Approximate values: calculated results with some random noise added.

Within the approximate DFT (r2SCAN) approximation, the segregation energy (from the interior of Al0.5Ga0.5As) for Be in place of Al or Ga at the interface of Al0.5Ga0.5As on GaAs(001) (0.78×10¹⁴ per cm²) takes the value about -0.10 eV.
At the approximate DFT (r2SCAN) level, the segregation energy (from the interior of Si) for carbon substituted for germanium or silicon at the interface of Si0.5Ge0.5 grown on Si(111) (incorporated dose: 0.65x10^14 at/cm2) (remark: the alloy is an ordered stand-in) is about -0.08 eV.
Using approximate hybrid DFT (HSE06), we find that the segregation energy (from the interior of GaN) for interstitial F at the AlN/GaN(0001) interface (incorporated dose: 2.85x10^14 at/cm2) is about -0.59 eV.
Approximate DFT (r2SCAN) puts the segregation energy (from the interior of In0.5Ga0.5As) for B in place of Al, Ga or In at the interface of In0.5Al0.5As on In0.5Ga0.5As(001) (1.44×10¹⁴ per cm²) at 0.0 eV.
Result for P incorporated on the As sublattice at the In0.5Al0.5As-on-In0.5Ga0.5As(001) interface (incorporated dose: 1.44x10^14 at/cm2), approximate hybrid DFT (HSE06) level, segregation energy (from the interior of In0.5Ga0.5As): -0.09 eV.
Question: For the Ge/Si0.25Ge0.75(001) heterojunction with an interfacial Ge or Si atom replaced by P (incorporated dose: 1.59x10^14 at/cm2) (remark: the alloy is an ordered stand-in), what is the segregation energy (from the interior of Ge) in approximate DFT (r2SCAN)? Answer: about -0.08 eV.
For the segregation energy (from the interior of Si0.75Ge0.25) of Sb in place of Ge or Si at the interface of Si0.75Ge0.25 on Si(110) (1.19×10¹⁴ per cm²) (remark: the alloy is an ordered stand-in), approximate DFT (r2SCAN) yields about -0.02 eV.
For reference, the approximate hybrid DFT (HSE06) segregation energy (from the interior of GaAs) for Mn substituting for Al or Ga at the Al0.5Ga0.5As/GaAs(001) interface (incorporated dose: 1.56x10^14 at/cm2) is about 0.00 eV.
Result for beryllium substituted for germanium or silicon at the interface of Si0.75Ge0.25 grown on Si(110) (incorporated dose: 1.19x10^14 at/cm2) (remark: the alloy is an ordered stand-in), approximate DFT (r2SCAN) level, segregation energy (from the interior of Si0.75Ge0.25): 0.07 eV.
Approximate hybrid DFT (HSE06) segregation energy (from the interior of Ge) for an interfacial B_Ge or B_Si defect in the Ge/Si(111) heterostructure (incorporated dose: 1.95x10^14 at/cm2): 0.13 eV.
Here the segregation energy (from the interior of Si) for an interfacial Zn_Ge or Zn_Si defect in the Ge/Si(001) heterostructure (incorporated dose: 1.69x10^14 at/cm2) is given by approximate hybrid DFT (HSE06) as about -0.98 eV.
For reference, the approximate DFT (r2SCAN) segregation energy (from the interior of Ge) for the Si0.5Ge0.5/Ge(001) heterojunction with an interfacial Ge or Si atom replaced by Tl (incorporated dose: 1.55x10^14 at/cm2) (remark: the alloy is an ordered stand-in) is 0.08 eV.
In approximate DFT (r2SCAN), the segregation energy (from the interior of In0.25Ga0.75N) associated with Al substituting for Ga or In at the In0.25Ga0.75N/GaN(0001) interface (incorporated dose: 2.85x10^14 at/cm2) is about -0.02 eV.
Result for Cd substituting for Ga or In at the In0.5Ga0.5As/InP(001) interface (incorporated dose: 1.43x10^14 at/cm2), approximate DFT (r2SCAN) level, segregation energy (from the interior of InP): about -0.1 eV.
